# ML estimates for materials that may not exist

ML-DFT-r2SCAN predicts that Zn₂SrAs₂ (Pm) has a shear modulus of 34.8 GPa.

ML-DFT-r2SCAN predicts that a dilute P solute in V (Im-3m) has a solution energy referenced to the solute's elemental chemical potential of -1.93 eV.

an ML model of a learned potential gives amorphous Sb oxynitride with 35% N a mass density (ρ) of 5.07 g/cm³.

ML-r2SCAN+rVV10 gives C₃₂H₃₄Ce₂P₄O₄ (P1̄) a hole effective mass of 38 m_e.

ML-DFT-r2SCAN gives the (101̄2) facet of Mg₃TlN₂ (P6₃/mmc) an E_vac − EF of 3.47 eV.

ML-DFT-r2SCAN predicts that a neutral K vacancy in KRu2P2 (I4/mmm) (K-rich) has an E_form of 2.01 eV.

ML-r2SCAN+rVV10 predicts that a-Al-Mg-O-N (cation ratio Al:Mg = 79:21, N/(N+O) = 0.16) (remark: a learned potential made the glass) has an energy of formation of -2.84 eV atom⁻¹.

ML-DFT-HSE06 gives Sn₂AgAs₃ (Imm2) an estimated bandgap energy of 0.00 eV.